ML estimates for real and hypothetical materials.

When MnTeIr8S (P4/mmm, No. 123) is calculated with ML-r2SCAN, the plasma energy ħω_p is 3.9 eV.
When a (103)-oriented Ba2TeBr2 surface (I4/mmm, No. 139) is calculated with ML-r²SCAN+rVV10, the specific surface energy is 0.4 J m-2.
When Y2NiGaO6 (P21/c) is calculated with ML-r²SCAN+U, the me* is 2.5 m0.
We ran ML-r²SCAN+rVV10 on the (10-14) face of calcium silver bismuth arsenide (Ca3Ag6Bi3As2) (R3, No. 146) and found that its specific surface energy is 0.7 J m-2.
When rubidium lutetium oxide (RbLu3O5) (Pnma, No. 62) is calculated with ML-HSE06, the predicted E_gap is 5.1 eV.
When Ni4PdPt intermetallic (P-1, No. 2) is calculated with ML-r2SCAN, the bulk elastic modulus is 205 GPa.
We ran ML-r2SCAN on the interchange of one Au atom and one Ba atom in BaAuGa3 intermetallic (I4mm, No. 107) (charge: 0) and found that its energy cost of swapping two nearby atoms is 3.4 eV.
We ran ML-r²SCAN+rVV10 with HSE06 band edges on the 4H SiC (11-20)/RbPrSe2 (0001) heterojunction (remark: 4f levels left out) and found that its ΔEv (SiC relative to RbPrSe2) is -2.1 eV.